Machine-learning estimates, not calculations

formula; functional; remark; work of separation [J/m²]
MnIr(110)/hexagonal NbN(101̄2) stack; ML-predicted r²SCAN+rVV10; -; 4.18
Al₃Sc(111)/CaSnO₃(001) interface; ML-predicted r²SCAN+rVV10; this method failed a lab check: a work of adhesion's change between two substrates; 2.6
PbSe(110)/ZnSnSb₂(110) stack; ML-predicted r²SCAN+rVV10; -; 0.87
TmAu(111)/SrMg₂Bi₂(101̄1) stack; ML-predicted r²SCAN+rVV10; this method failed a lab check: work of separation; 1.39
rhombohedral Al₂O₃(0001)/TlBiS₂(0001) stack; ML-predicted r²SCAN+rVV10; -; 0.56
Cu₂SnTe₃(010)/Zr(0001) stack; ML-predicted r²SCAN+rVV10; -; 2.36
PdCu₃(100)/PbBrF(001) stack; ML-predicted r²SCAN+rVV10; this method failed a lab check: work of separation; 0.57
La₂Sn₂O₇(100)/NaLuS₂(101̄4) stack; ML-predicted r²SCAN+rVV10; -; 1.2
V₅Si₃(101)/Ta(111) stack; ML-predicted r²SCAN+rVV10; -; 4.62
PtSi(101)/bcc W(110) stack; ML-predicted r²SCAN+rVV10; -; 4.07
TiGa₃(101)/Fe₃Al₂Si₄(001) stack; ML-predicted r²SCAN+rVV10; -; 3.2
NbAs₂(201̄)/Pt₂Si(112) stack; ML-predicted r²SCAN+rVV10; -; 2.1
hexagonal GaN(112̄0)/CaHBr(001) stack; ML-predicted r²SCAN+rVV10; -; 0.55
Au(111) on TiB(101) (FeB structure); ML-predicted r²SCAN+rVV10; this method has passed no lab check, and failed one on pairs that react; 2.88
RuAl(110)/TiC(110) interface; ML-predicted r²SCAN+rVV10; this method has passed no lab check, and failed one on pairs that react; 4.61
Nb₂Se₃(101̄)/tetragonal HfO₂(100) stack; ML-predicted r²SCAN+rVV10; this method failed a lab check: work of separation; 0.82
Pd₄Se(100)/RuSb₂(010) stack; ML-predicted r²SCAN+rVV10; this method failed a lab check: work of separation; 2.69
LiPb(101̄1)/YB₂(101̄1) stack; ML-predicted r²SCAN+rVV10; -; 1.62
CaS(100)/NaErS₂(101̄4) stack; ML-predicted r²SCAN+rVV10; -; 1.16
NaF(100)/Y₆WO₁₂(112̄0) stack; ML-predicted r²SCAN+rVV10; -; 0.59
TbHg(100)/Bi₄Se₃(0001) stack; ML-predicted r²SCAN+rVV10; -; 3.16
tetragonal MoO₂(100)/tetragonal PbTiO₃(100) stack; ML-predicted r²SCAN+rVV10; this method failed a lab check: work of separation; 0.86
AlB₂(101̄1)/Cu(110) stack; ML-predicted r²SCAN+rVV10; -; 2.83
Ta₂C(011̄1)/Fe(100) stack; ML-predicted r²SCAN+rVV10; -; 4.03
Ag(110)/TiS₃(001) stack; ML-predicted r²SCAN+rVV10; this method failed a lab check: work of separation; 0.87
Ta(110)/TbHg(111) stack; ML-predicted r²SCAN+rVV10; -; 2.96
Pt₃Te₄(0001)/Ta₃N₅(001) stack; ML-predicted r²SCAN+rVV10; this method failed a lab check: work of separation; 0.72
MnAl(001)/Ge(110) stack; ML-predicted r²SCAN+rVV10; this method failed a lab check: work of separation; 2.79
Cr₃Si(110)/Ga₄GeO₈(001) stack; ML-predicted r²SCAN+rVV10; this method failed a lab check: work of separation; 3.26
Cmc21 Ag5SbS4(010) on R-3m Bi2Te3(0001); ML-predicted r²SCAN+rVV10; -; 0.25
TiIr₃(100)/cubic ZnS(110) stack; ML-predicted r²SCAN+rVV10; this method failed a lab check: work of separation; 2.6
TiSi₂(001) (Fddd)/Nb₂O₅(100) stack; ML-predicted r²SCAN+rVV10; this method failed a lab check: work of separation; 1.64